Q: What does ML-DFT (r2SCAN) give for ErInO3 in Ibca?
A: The r2SCAN electronic dielectric constant is 4.0.